Predictions of a model fitted to DFT for materials that may not exist (not calculations):

InAlMgSnOx glass (In:Al:Mg:Sn = 41:29:19:11); ML-r²SCAN (remark: a learned potential made the glass); static dielectric constant: 12.8